Estimates, from a fitted model

For each compound: ML-estimated bulk modulus B [GPa]; ML-estimated elastic modulus E [GPa]; ML-estimated volume per atom [Å³ per atom]; ML-estimated room-temperature thermal conductivity [W m⁻¹ K⁻¹]; ML-estimated Debye temperature Θ_D [K]
MgO2: 150, 230, 9.47, 14.5, 816
Gd2SiO7C: 120, 140, 11.72, 2.27, 449
PbAu2F: 74, 42, 18.86, 24.0, 121
B5Ru4 (space group C2/m, monoclinic): 310, 410, 9.54, 84, 657
Au2GdZn: 100, 68, 19.46, 18.3, 169
Pd2CaTiF10: 43, 56, 13.76, 1.46, 298
AsPS: 14, 26, 24.2, 4.21, 205
CoLi5O4: 80, 130, 9.13, 5.1, 623
ZnO0.7Se0.3: 110, 100, 14.75, 7.0, 352
ZrY2: 52, 67, 29.4, 12.2, 248
Ta0.9Ti0.1: 190, 170, 18.06, 28.6, 253
Co2Sr8BaO12: 100, 120, 15.58, 1.60, 357
Mo3Co3Sb (space group Fd-3m, cubic): 230, 230, 14.17, 4.24, 379
Mn4B: 180, 270, 10.38, 8.0, 543
BO: 43, 100, 11.31, 64, 617
PrP12Rh4: 160, 230, 15.65, 6.6, 500
Zr0.2Dy0.8 (space group P63/mmc, hexagonal): 46, 63, 29.5, 9.8, 186
Ti10Be3Al7B3C6: 150, 290, 11.76, 25.6, 731
K1.56Na0.44MgC2O6: 55, 74, 12.19, 2.09, 456
RuGdC: 140, 160, 16.03, 13.5, 315
P2S3 (space group C2/m, monoclinic): 14, 27, 23.0, 3.11, 226
Mo4Gd2Er3C3: 120, 140, 17.98, 12.2, 285
MgK2Se2O6: 44, 65, 15.03, 1.79, 352
MnP0.9Sn0.1Se3: 33, 42, 23.9, 4.64, 194
CrSbMo: 130, 160, 17.72, 11.4, 325
Ce2AsIn8: 62, 74, 25.5, 16.6, 193
Ta0.25Sr0.75N1.02 (space group Fm-3m): 77, 90, 18.28, 2.62, 310
Nb0.79Mo0.21: 190, 120, 17.37, 52, 292
In5Cr2P6S12F15: 19, 30, 20.2, 1.27, 214
Eu2W2O7: 120, 150, 13.52, 2.76, 360
Zn2Os2O7: 190, 200, 10.94, 5.8, 476
Ni2V2Ce: 110, 80, 16.00, 7.0, 238